# Output of a DFT surrogate for materials that may not exist

We ran ML-r²SCAN on a neutral La vacancy in Ba$_{2}$LaO$_{6}$Ta (C2/m, #12) (La-rich) and found that its formation energy is 12.05 eV.
We ran ML-r²SCAN on a neutral Cu vacancy in Mg4CdCu4HgO10 (I-4m2) (Cu-rich) and found that its formation energy is 1.91 eV.
When a neutral F vacancy in KTl3F6 (P21/c) (F-rich) is calculated with ML-r²SCAN, the formation energy is 3.65 eV.
When a neutral Al vacancy in AlHO$_{2}$ (Pnma, #62) (Al-rich) is calculated with ML-r²SCAN, the formation energy is 12.95 eV.
When a neutral O vacancy in YTiO3 (Pnma) (O-rich) is calculated with ML-r2SCAN+U, the formation energy is 6.76 eV.
When a neutral N vacancy in LaCe7N4 (Cmmm) (N-rich) is calculated with ML-r²SCAN, the formation energy is 3.65 eV.
We ran ML-r2SCAN+rVV10 on a neutral I vacancy in K4CdI6 (P4/mnc) (I-rich) and found that its formation energy is 2.57 eV.
We ran ML-r²SCAN on a neutral O vacancy in Hf$_{8}$O$_{19}$Sc$_{2}$ (P$\bar{4}$m2, #115) (O-rich) and found that its formation energy is 5.38 eV.
We ran ML-r²SCAN on a neutral Nb vacancy in NbO$_{5}$Sb (P2$_{1}$2$_{1}$2$_{1}$, #19) (Nb-rich) and found that its formation energy is 14.52 eV.
We ran ML-r²SCAN on a neutral Cu vacancy in Ca$_{2}$CuZn (Amm2, #38) (Cu-rich) and found that its formation energy is 0.52 eV.
When a neutral N vacancy in Ca$_{2}$NPd (Cmcm, #63) (N-rich) is calculated with ML-r²SCAN, the formation energy is 1.37 eV.
We ran ML-r²SCAN on a neutral Zn vacancy in S$_{2}$SeTeZn$_{4}$ (P31m, #157) (Zn-rich) and found that its formation energy is 2.26 eV.
When a neutral O vacancy in SrLaMgCuO6 (R3) (O-rich) is calculated with ML-r2SCAN+rVV10, the formation energy is 1.11 eV.
We ran ML-r2SCAN+rVV10 on a neutral N vacancy in Mg3SbN (Pm-3m) (N-rich) and found that its formation energy is 3.67 eV.
When a neutral In vacancy in FeIn$_{2}$Pd$_{9}$ (P4/mmm, #123) (In-rich) is calculated with ML-r²SCAN, the formation energy is 3.14 eV.
When a neutral O vacancy in Ca$_{6}$O$_{9}$Sb$_{2}$ (Cmcm, #63) (O-rich) is calculated with ML-r2SCAN+rVV10, the formation energy is 4.41 eV.
We ran ML-r²SCAN on a neutral Co vacancy in Co$_{2}$ReSc (Fm$\bar{3}$m, #225) (Co-rich) and found that its formation energy is 1.21 eV.
When a neutral Te vacancy in MgTe$_{4}$Zn$_{3}$ (P$\bar{4}$3m, #215) (Te-rich) is calculated with ML-r2SCAN+rVV10, the formation energy is 3.64 eV.
We ran ML-r²SCAN on a neutral N vacancy in B$_{2}$GeN (R$\bar{3}$m, #166) (N-rich) and found that its formation energy is 5.56 eV.
When a neutral Mg vacancy in Rb6MgSiAs11 (C222) (Mg-rich) is calculated with ML-r²SCAN, the formation energy is 2.85 eV.
When a neutral Rb vacancy in RbSb$_{2}$ (C2/m, #12) (Rb-rich) is calculated with ML-r²SCAN, the formation energy is 2.25 eV.
We ran ML-r²SCAN on a neutral Co vacancy in AlCo$_{3}$Fe$_{2}$ (Immm, #71) (Co-rich) and found that its formation energy is 1.97 eV.
We ran ML-r2SCAN+U on a neutral O vacancy in MoO$_{6}$Pb$_{3}$ (R$\bar{3}$, #148) (O-rich) and found that its formation energy is 3.20 eV.
When a neutral N vacancy in Hf$_{3}$NNi (Pm$\bar{3}$m, #221) (N-rich) is calculated with ML-r2SCAN+rVV10, the formation energy is 4.32 eV.